Estimated by a model fitted to DFT

Compound & Functional & Remark & W$_{sep}$ [J/m^2] \\
\hline
F-43m NiMnSb(111) on R-3m Bi2GeTe4(0001) & ML-r2SCAN+rVV10 & this method failed a lab check: work of separation & 1.47 \\
tetragonal BaSrTi$_{2}$O$_{6}$ (110) [perovskite (100)] with a rhombohedral Zr$_{3}$O (10-11) overlayer & ML-r2SCAN+rVV10 & this method failed a lab check: work of separation & 2.69 \\
Fddd InOF(011) on I41/a ZrGeO4(112) & ML-r2SCAN+rVV10 & - & 1.75 \\
F-43m GaN(110) on Fd-3m CoAl2O4(110) & ML-r2SCAN+rVV10 & - & 2.03 \\
hexagonal Tm (10-10) with a hexagonal ScB$_{2}$ (11-20) overlayer & ML-r2SCAN+rVV10 & - & 3.86 \\
trigonal SnSe$_{2}$ (0001) with a tetragonal SnO$_{2}$ (100) overlayer & ML-r2SCAN+rVV10 & - & 0.29 \\
marcasite-type NiSb$_{2}$ (101) with a TaN (10-10) (P-6m2) overlayer & ML-r2SCAN+rVV10 & - & 0.85 \\
orthorhombic SiS$_{2}$ (010) with a monoclinic CoGe (110) overlayer & ML-r2SCAN+rVV10 & this method failed a lab check: work of separation & 0.68 \\
I4/mmm TaNi2(001) on Pmn21 Ag3PS4(010) & ML-r2SCAN+rVV10 & this method failed a lab check: work of separation & 2.51 \\
P6/mmm BaAg5(0001) on P63/mmc Mg(0001) & ML-r2SCAN+rVV10 & - & 1.75 \\
MAX-phase V$_{2}$GaC (0001) with a tetragonal HfH$_{2}$ (101) overlayer & ML-r2SCAN+rVV10 & - & 3.54 \\
rhombohedral RbSmSe$_{2}$ (0001) with a rhombohedral Ca$_{2}$PI (0001) overlayer & ML-r2SCAN+rVV10 & - & 0.24 \\
Fm-3m Al(110) on P63/mmc Sr(10-10) & ML-r2SCAN+rVV10 & - & 1.61 \\
tetragonal Ba$_{4}$As$_{2}$O (001) with a cubic Nb$_{3}$Al$_{2}$C (100) overlayer & ML-r2SCAN+rVV10 & this method failed a lab check: work of separation & 1.93 \\
Pt(111) on V-ended V3Si(111) (A15 structure) & ML-r2SCAN+rVV10 & this method has passed no lab check, and failed one on pairs that react & 5.32 \\
I4/mmm TiGa3(101) on Fm-3m Ir2P(100) & ML-r2SCAN+rVV10 & - & 4.77 \\